Estimates, from a fitted model

compound | ML-estimated optical refractive index
K2PbCl6, 1.8
Tl0.8Rb0.2Cl, 2.0
Zr0.5Y0.5O1.893, 2.0
Rb5PtI3Br6, 1.9
Al0.64Ga0.36N, 2.2
Cs6Ag3Sn2Rh3Br26, 2.0
La1.92Pr0.08O3, 2.0
Sr3Cr2(SiO4)3, 1.8
K2LiInS3O12, 1.6
NH4CdI3, 2.0
Cs3NaLi6Zn4Sb6, 3.4
C5Na6O3N3Cl (P21/c), 1.6
NaZrCuCl4, 1.7
rhombohedral HgO3Si (No. 167), 1.9
Ca3(NdO3)2, 2.0
Nd2Cr0.25Ga0.75SbO7, 2.0
Pr2CO4 (P21/c), 2.0
Zn0.97Mg0.014Fe0.01Ca0.0057Sr0.0003CO3, 1.8
EuClF, 1.8
Ca3Co2Si3O12, 1.9
Sc2S4O11, 1.6
Ca3LaMnInO8, 2.1
La4Si3S6O6, 2.2
BaCrTe4, 3.5